Estimated by a model fitted to DFT

With ML-predicted HSE06, we obtain for the complex formed by an oxygen interstitial and the nitrogen self-interstitial in gallium nitride (GaN) a pairing energy (N$_{\mathrm{i}}^{-}$ + O$_{\mathrm{i}}^{0}$ -> (N$_{\mathrm{i}}$-O$_{\mathrm{i}}$)$^{-}$, > 0 is attractive) of 1.45 eV.

With ML-r2SCAN, we obtain for vacancy-mediated nitrogen diffusion on the oxygen sublattice in monoclinic O$_2$Zr [P2$_1$/c, monoclinic] (q=+3) a migration barrier of 1.88 eV.

With estimated HSE06, we obtain for the complex formed by an oxygen interstitial and an arsenic dopant on a nitrogen site in β-N$_4$Si$_3$ [P6$_3$/m, hexagonal] (remark: shallow levels aren't counted) a donor level (+/0) above E$_v$ of 1.04 eV.

With ML-predicted HSE06, we obtain for the complex formed by a silicon dopant on an oxygen site and a lanthanum dopant on a hafnium site in baddeleyite-type HfO$_2$ (remark: shallow levels aren't counted) a transition level (5+/3+) below E$_c$ of 3.46 eV.

With ML-predicted HSE06, we obtain for the complex formed by a hydrogen interstitial and an iodine dopant on an oxygen site in alpha-Al$_2$O$_3$ [R-3c, rhombohedral] a pairing energy (neutral defects, > 0 is attractive) of 3.69 eV.

Calculations on the complex formed by a nitrogen interstitial and a barium dopant on a gallium site in β-Ga$_2$O$_3$ with ML-predicted HSE06 yield a pairing energy (Ba$_{\mathrm{Ga}}^{-}$ + N$_{\mathrm{i}}^{2+}$ -> (Ba$_{\mathrm{Ga}}$-N$_{\mathrm{i}}$)$^{+}$, > 0 is attractive) of 1.2 eV.

With surrogate HSE06, we obtain for the complex formed by a tellurium substitutional and a germanium substitutional in diamond (C) a pairing energy (neutral defects, > 0 is attractive) of -1.13 eV.

With ML-predicted HSE06, we obtain for the complex formed by an oxygen-on-zinc antisite and a copper dopant on a zinc site in zinc oxide (ZnO) (remark: shallow levels aren't counted) a donor level (+/0) above E$_v$ of 1.3 eV.

With ML-estimated HSE06, we obtain for Al on Ge's site next to C on Ge's site in α-quartz GeO2 [P3121] (remark: shallow levels aren't counted) an acceptor level (0/-) above E$_v$ of 2 eV.

With ML-HSE06, we obtain for the complex formed by a potassium interstitial and a silicon dopant on an aluminum site in aluminum nitride (AlN) a pairing energy (Si$_{\mathrm{Al}}^{+}$ + K$_{\mathrm{i}}^{-}$ -> (Si$_{\mathrm{Al}}$-K$_{\mathrm{i}}$)$^{0}$, > 0 is attractive) of 1.45 eV.

Calculations on Sn migration by the vacancy mechanism in ZrN [Fm-3m] (rock-salt, on Zr's site, paired with a vacancy of Zr) with ML-predicted r2SCAN yield a migration barrier of 3.52 eV.

Calculations on vacancy-mediated oxygen diffusion on the silicon sublattice in 3C-CSi [F-43m, cubic] (q=+2) with surrogate r2SCAN yield a migration barrier of 7.34 eV.

Calculations on S migration by the vacancy mechanism in ZnTe [F-43m] (zinc-blende, on Te's site, paired with a vacancy of Te, charge +1) with ML-estimated r2SCAN yield a migration barrier of 1.74 eV.

With ML-r2SCAN, we obtain for iron interstitial migration in garnet Al$_5$O$_{12}$Y$_3$ [Ia-3d, cubic] (q=+1) a migration barrier of 0.43 eV.

Calculations on Ti on Mo's site next to W on Mo's site in 2H-MoS2 [P63/mmc] with ML-estimated HSE06 (remark: shallow levels aren't counted) yield an acceptor level (0/-) above E$_v$ of 0.15 eV.

Calculations on the complex formed by a cobalt interstitial and a boron substitutional in Ge with surrogate HSE06 yield a pairing energy (B$_{\mathrm{Ge}}^{-}$ + Co$_{\mathrm{i}}^{+}$ -> (B$_{\mathrm{Ge}}$-Co$_{\mathrm{i}}$)$^{0}$, > 0 is attractive) of 0.39 eV.

Calculations on the complex formed by the oxygen self-interstitial and a fluorine dopant on an oxygen site in cubic In$_2$O$_3$ with ML-predicted HSE06 yield a pairing energy (F$_{\mathrm{O}}^{+}$ + O$_{\mathrm{i}}^{+}$ -> (F$_{\mathrm{O}}$-O$_{\mathrm{i}}$)$^{2+}$, > 0 is attractive) of -0.33 eV.

With ML-predicted HSE06, we obtain for the complex formed by a nitrogen interstitial and a silicon dopant on an oxygen site in rutile O$_2$Ti [P4$_2$/mnm, tetragonal] a pairing energy (Si$_{\mathrm{O}}^{-}$ + N$_{\mathrm{i}}^{-}$ -> (Si$_{\mathrm{O}}$-N$_{\mathrm{i}}$)$^{2-}$, > 0 is attractive) of 0.48 eV.

Calculations on Ba on Si's site next to Mg on Si's site in α-quartz SiO2 [P3221] with surrogate HSE06 (remark: shallow levels aren't counted) yield a double acceptor level (-/2-) above E$_v$ of 3.8 eV.

Calculations on the complex formed by a beryllium interstitial and a silicon dopant on a gallium site in gallium arsenide (GaAs) with ML-estimated HSE06 yield a pairing energy (Si$_{\mathrm{Ga}}^{+}$ + Be$_{\mathrm{i}}^{0}$ -> (Si$_{\mathrm{Ga}}$-Be$_{\mathrm{i}}$)$^{+}$, > 0 is attractive) of 0.4 eV.

Calculations on vacancy-mediated sulfur diffusion on the oxygen sublattice in rhombohedral LiO$_3$Ta [R3c, rhombohedral] (q=+2) with estimated r2SCAN yield a migration barrier of 2.13 eV.

Calculations on As on In's site next to a vacancy of P in zinc-blende InP [F-43m] with ML-predicted HSE06 (remark: shallow levels aren't counted) yield an acceptor level (0/-) above E$_v$ of 1.22 eV.

Calculations on the complex formed by a nickel interstitial and a silicon dopant on a gallium site in gallium phosphide (GaP) with ML-predicted HSE06 yield a pairing energy (Si$_{\mathrm{Ga}}^{+}$ + Ni$_{\mathrm{i}}^{0}$ -> (Si$_{\mathrm{Ga}}$-Ni$_{\mathrm{i}}$)$^{+}$, > 0 is attractive) of 0.09 eV.

With ML-estimated HSE06, we obtain for the complex formed by a lithium interstitial and a barium dopant on an yttrium site in cubic O$_3$Y$_2$ [Ia-3, cubic] (remark: shallow levels aren't counted) an acceptor level (0/-) above E$_v$ of 5.6 eV.